Within ML-r²SCAN+U, a (001)-oriented surface of triclinic CuMgSnVO6 (space group P-1, triclinic) (from the bulk band edges) is found to have an ionization energy of 5.44 eV.